Estimates only: a machine-learned model predicted what each named method would give, and no value below is a calculation or measurement. Some random noise has been added.

The value we adopt for the ML-estimated r²SCAN segregation energy per atom (most stable interface position minus a position inside the semiconductor) of one O atom in an interstitial position at the junction of Ru and Si(111) (remark: an idealized interface) is -0.4 eV.
ML-estimated r²SCAN predicts the interface segregation energy (referenced to the dopant inside the semiconductor, negative if the best interface site attracts it) for the Al-on-Si substitution in the interfacial region of Ti₂Ga₃ (relaxed from COD 1522704)/Si(111) (remark: an idealized interface) to be -1.22 eV.
For Zn on a host lattice site in the interfacial region of Mo₃Ge (A15)/Si(110) (remark: an idealized interface), the ML-estimated r²SCAN segregation energy (best interface site versus semiconductor bulk, negative values favour pile-up) is -2.2 eV.
Note on the Al-on-Si substitution in the interfacial region of Sb/Si(111) (remark: an idealized interface): energy of segregation (dopant at the optimal interface site minus dopant in the semiconductor) with ML-estimated r²SCAN is -0.88 eV.
Within the ML-estimated r²SCAN approximation, the segregation energy (dopant energy at the best interface site minus that inside the semiconductor) for an extra Ag atom between lattice sites sitting between the W (bcc) film and the Si(110) surface (remark: an idealized interface) takes the value -1.8 eV.
For Mg occupying one Si site at the SiGe(100) face beneath a layer of Ag (remark: an idealized interface), the segregation energy (minimum dopant energy over interface sites minus its energy within the semiconductor) at the ML-estimated r²SCAN level of theory is about -1.5 eV.
The entry for a single Ga atom replacing Si at the boundary between Si(111) and a film of Rh₂Si (remark: an idealized interface) records the ML-estimated r²SCAN bulk-to-interface segregation energy as about -1.14 eV.
The ML-estimated r²SCAN number for the dopant segregation energy of TaIr₃ on Si(110) with Ga on a host lattice site at the interface (remark: an idealized interface) is -1.46 eV.
Checked the ML-estimated r²SCAN bulk-to-interface transfer energy (dopant energy at the best interface site minus that in the semiconductor) for a single Zn interstitial at the boundary between Si(100) and a film of TaRh₃ (remark: an idealized interface) and got -1.91 eV.
The minimum segregation energy (interface minus semiconductor interior, at the most favourable site) for B at an interstitial site at the interface of HfZn₂ on Si(100) (remark: an idealized interface), according to ML-estimated r²SCAN, is -3.3 eV.
For an extra O atom between lattice sites at the interface of Ge(110) with an overlayer of TaRh₃ (relaxed from COD 1537859) (remark: an idealized interface), we find the ML-estimated r²SCAN energy of segregation (dopant at the optimal interface site minus dopant in the semiconductor) to be -0.8 eV.
In this work, the interface segregation energy for As at a site normally held by Ge at the boundary between Ge(100) and a film of ZrGe (remark: an idealized interface) at the ML-estimated r²SCAN level is -1.5 eV.
